The Os–Sc antisite pair in Sc2OsCd [Fm-3m] (charge: 0) was studied in ML-r²SCAN, where its formation energy of a close antisite pair equals 2.90 eV. Ca2Mg4Si3O12 [P21] was studied in ML-r²SCAN, where its hole mass equals 10.7 m_0. Within ML-r²SCAN, amorphous SiO2/HfO2 with a mixed-oxide dipole layer (75% Na, 25% Sm) (remark: a learned potential made the glass; this method failed a lab check; the HfO2 is largely crystalline) is found to have a threshold voltage shift of -1.364 V. Within ML-HSE06 + spin-orbit coupling, the Mg0.0625Zn0.9375Te–AlSb0.8125As0.1875 heterointerface (substrate: MgSe0.3125Te0.6875(001)) (remark: this method failed a lab check) is found to have a conduction band offset Ec(AlAs0.1875Sb0.8125) − Ec(Zn0.9375Mg0.0625Te) of -0.16 eV. C16H24Te2P2 [P21] was studied in ML-r2SCAN+rVV10, where its hole mass equals 4.9 m_0. Within ML-HSE, Pt2As2O7 [C2/m] is found to have an optical dielectric constant of 4.00. Ni(111) on Ti-ended Ti2SnC(0001) (211 MAX structure) was studied in ML-r2SCAN+rVV10 (remark: this method failed a lab check), where its ideal work of separation (W_sep) equals 5.26 J/m^2. Within ML-r²SCAN, RbCu3Te2 [C2/m] (temperature: 300) is found to have an average lattice thermal conductivity κL at 300 K without isotope scattering (Boltzmann transport equation, r2SCAN) of 0.57 W/mK. Within ML-r2SCAN+rVV10 with HSE06 band edges, P-6m2 WN(10-10) on Pnma Sr2Si(100), fit 3 (remark: this method failed a lab check) is found to have an electron barrier height of 0.76 eV. the IrPdPt6(110) surface [P4/mmm] was studied in ML-r²SCAN, where its work function equals 5.35 eV. the BaSi6/InGaAs2 (001) metal-semiconductor junction was studied in ML-r²SCAN, where its interface energy equals -0.72 J/m^2. Within ML-r²SCAN, La2Hf3ZrTi3O17 [Cmc21] is found to have a static dielectric constant of 37.2. β-Al0.5Ga1.5O3/β-Al1.25In0.5Ga0.25O3 on β-Al0.25In0.25Ga1.5O3(−201) was studied in an ML model of a dielectric-dependent hybrid + spin-orbit coupling (remark: this method failed a lab check), where its conduction band offset Ec(β-Al1.25In0.5Ga0.25O3) − Ec(β-Al0.5Ga1.5O3) equals 0.36 eV. Cr2Ti2O7 [P21/c] was studied in ML-r2SCAN+U, where its bulk elastic modulus equals 202 GPa. amorphous Na86Si14 oxide was studied in ML-r²SCAN (remark: a learned potential made the glass), where its static dielectric constant equals 7.9. Within ML-r2SCAN with HSE06 band edges, a Zn interstitial (Zn_i) in HgZn3Se4 [P-43m] (growth conditions most conducive to defect formation) (remark: further charges may be stable) is found to have an E_form (EF at midgap) of 1.62 eV.